Er2SiO5 [P21/c] was studied in ML-PBE0 (remark: 4f levels left out), where its estimated band gap equals 7.31 eV.
Se2AgSb2 [No. 63] was studied in ML-HSE06 hybrid DFT, where its estimated band gap equals 0.00 eV.
Within ML-G0W0 with spin-orbit coupling, CsTiBO4 [F-43m] is found to have an estimated band gap of 6.65 eV.
Within ML-HSE06 hybrid DFT, GaTi4O8 [No. 8] is found to have an estimated band gap of 1.02 eV.
SnSe [P213] was studied in ML-HSE06 hybrid DFT, where its estimated band gap equals 1.54 eV.
Within ML-HSE06 hybrid DFT, Mo2NO2 [No. 221] is found to have an estimated band gap of 0.00 eV.
Sb3Te3PS3 [P21/c] was studied in ML-HSE06 hybrid DFT, where its estimated band gap equals 1.01 eV.
RaSr2BiPt3Se6O4 [P4/mmm] was studied in ML-HSE06 hybrid DFT, where its estimated band gap equals 0.00 eV.
Within ML-HSE06+D3, K2AgAlSb2 [No. 72] is found to have an estimated band gap of 0.93 eV.
RbAl2InTe5Se3 [No. 14] was studied in ML-HSE06 hybrid DFT, where its estimated band gap equals 1.84 eV.
CaGa2GeN4 [No. 7] was studied in ML-G0W0 with spin-orbit coupling, where its estimated band gap equals 3.53 eV.
NaH7Te3O3 [P3] was studied in ML-HSE06 hybrid DFT, where its estimated band gap equals 2.88 eV.